Estimates, from a fitted model

For each compound: ML-estimated lattice constant a [ångströms]; ML-estimated formation enthalpy [eV atom⁻¹]; ML-estimated room-temperature thermal conductivity [W m⁻¹ K⁻¹]
K<sub>2</sub>BaC<sub>2</sub>O<sub>6</sub> (No. 166) = 6.120 -2.23 1.43
Mn<sub>0.41</sub>Fe<sub>0.59</sub>NiGe (No. 194) = 3.976 -0.28 9.4
Rh<sub>2</sub>TiFe (No. 225) = 4.992 -0.55 31.8
In<sub>3</sub>KF<sub>10</sub> (No. 186) = 8.85 -2.81 1.85
GeGa<sub>3</sub>Ni<sub>3</sub> (No. 230) = 8.68 -0.39 26.2
P42/mnm CoTa1.54Nb0.46O6 = 4.723 -2.67 2.68
PCo<sub>2</sub>Ge (No. 225) = 5.949 -0.38 8.9
Tc<sub>2</sub>Ce (No. 194) = 7.07 -0.15 12.2
CoPbSc<sub>4</sub> (No. 216) = 10.03 -0.48 1.75
Nb<sub>10</sub>Si<sub>5.7</sub>Ge<sub>0.3</sub>C (No. 162) = 7.67 -0.68 15.8
Pr<sub>4</sub>GdSb<sub>4</sub> (No. 92) = 8.97 -1.26 2.80
SmAu₀.₇₁Sb₃.₂₉ (#107) = 5.256 -0.57 8.8
EuSF (No. 129) = 3.994 -3.07 2.62
TmTl$_3$C$_3$ (#194) = 4.219 0.44 10.7
BaYFe<sub>0.97</sub>Nb<sub>0.03</sub>CuO<sub>4.95</sub> (No. 99) = 3.876 -2.49 4.23
Ni<sub>0.46</sub>Cu<sub>0.54</sub>Co<sub>2</sub>S<sub>4</sub> (No. 227) = 9.89 -0.52 4.36